Surrogate-model predictions

{"formula": "CoAl (100)/Rb2HgO2 (001) junction", "xc": "ML-estimated r2SCAN+rVV10", "remark": "this method failed a lab check: work of separation", "work of separation [J/m²]": 0.29}
{"formula": "R-3c LaCuO3(10-14) on Cmcm TaB(001)", "xc": "ML-estimated r2SCAN+rVV10", "work of separation [J/m²]": 4.51}
{"formula": "ZrSi2 (001)/ZnSnF6 (01-12) junction", "xc": "ML-estimated r2SCAN+rVV10", "remark": "this method failed a lab check: work of separation", "work of separation [J/m²]": 0.9}
{"formula": "MoP (0001)/Ni3Se2 (01-12) junction", "xc": "ML-estimated r2SCAN+rVV10", "work of separation [J/m²]": 3.27}
{"formula": "Ba3TiS5 (001)/PrOBr (001) junction", "xc": "ML-estimated r2SCAN+rVV10", "work of separation [J/m²]": 0.53}
{"formula": "ScAl3 (100)/NaCl (100) junction", "xc": "ML-estimated r2SCAN+rVV10", "remark": "this method failed a lab check: work of separation", "work of separation [J/m²]": 0.65}
{"formula": "SbI3 (10-11)/Ba2ZnSb2 (010) junction", "xc": "ML-estimated r2SCAN+rVV10", "work of separation [J/m²]": 0.48}
{"formula": "InBO3 (10-14)/IrF3 (10-14) junction", "xc": "ML-estimated r2SCAN+rVV10", "work of separation [J/m²]": 2.94}